# ML estimates for materials that may not exist (not calculations)

According to ML-r²SCAN, Na3Mg5SiSb3 (R3m) has a mean electron effective mass of 0.35 m_e.